A fitted model's guesses (not first-principles results)

At the ML-r²SCAN+rVV10 with HSE06 band edges level, an AuSn4(010)/SiO2(001) [I-42d] Schottky contact (remark: this method failed a lab check) shows an Ec − EF at the interface of 3.36 eV.